Surrogate-model predictions

Formula; Space group; Case; Method; Remark; Result
SiO2; P3221; Te migration by the vacancy mechanism, α-quartz, on O's site, paired with a vacancy of O, charge -2; ML-estimated r²SCAN; -; migration barrier 4.93 eV
hexagonal La2O3; P-3m1; C on O's site next to Y on La's site; surrogate HSE06; shallow levels aren't counted; (0/+2) level relative to the valence band maximum 3.08 eV
CaF2; Fm-3m; S at the F position next to Ge at the Ca position; surrogate HSE06; -; binding energy of the complex for neutral pair from neutral constituents (positive = bound) 2.06 eV
ZB GaAs; -; Mg at the Ga position next to Cu at the Ga position; ML-HSE06; shallow levels aren't counted; (-2/-1) level relative to the valence band maximum 0.43 eV
beta-Ga2O3; C2/m; Li in an interstitial position next to a missing Ga atom; ML-HSE06; -; binding energy of the complex for neutral pair from neutral constituents (positive = bound) 4.49 eV
romarchite (SnO); -; Cu in an interstitial position next to Zn at the Sn position; surrogate HSE06; shallow levels aren't counted; (-1/0) level's depth below the conduction band minimum 0.42 eV
HfO2; Pca21; S on O's site next to interstitial Na; ML-HSE06; shallow levels aren't counted; (+5/+7) level relative to the valence band maximum 0.7 eV
4H-SiC; P63mc; Al on Si's site next to interstitial F; estimated HSE06; -; binding energy of the complex for Fermi energy at the conduction band edge (positive = bound) -0.27 eV
diamond-cubic Ge; Fd-3m; interstitial Na next to interstitial O; surrogate HSE06; -; binding energy of the complex for neutral pair from neutral constituents (positive = bound) 0.37 eV
HfZrO4; Pc; N on O's site next to interstitial N, an ordered alloy; surrogate HSE06; shallow levels aren't counted; (+1/+2) level's depth below the conduction band minimum 3.46 eV
monoclinic ZrO2; P21/c; Te at the O position next to La at the Zr position; surrogate HSE06; shallow levels aren't counted; (-2/-1) level relative to the valence band maximum 5.17 eV
cubic Y2O3; -; F in an interstitial position next to C at the Y position; ML-predicted HSE06; shallow levels aren't counted; (-2/0) level relative to the valence band maximum 4.36 eV
diamond cubic Si; Fd-3m; interstitial Cl next to interstitial Fe; ML-HSE06; -; binding energy of the complex for Cl_i^{+1} + Fe_i^{0} ⇌ (Cl_i-Fe_i)^{+1} (positive = bound) 0.61 eV
cubic diamond (C); -; H in an interstitial position next to P on a lattice site; surrogate HSE06; -; binding energy of the complex for P_C^{+1} + H_i^{0} ⇌ (P_C-H_i)^{+1} (positive = bound) -0.22 eV
bixbyite In2O3; Ia-3; Re at the In position next to Hf at the In position; ML-estimated HSE06; shallow levels aren't counted; (+3/+4) level relative to the valence band maximum 1.56 eV
MgO; Fm-3m; F in an interstitial position next to Se at the O position; surrogate HSE06; shallow levels aren't counted; (+2/+3) level relative to the valence band maximum 0.47 eV